# Properties predicted by machine learning (not simulated directly)

Formula  Symmetry  Theory  Bare plasma frequency ω$_{pl}$ [eV]
Sr$_{2}$Ho$_{3}$Se$_{6}$  C2/m, No. 12  ML-r2SCAN+rVV10  2.8
ScNiRuP$_{2}$  I$\bar{4}$m2, No. 119  ML-r2SCAN  3.8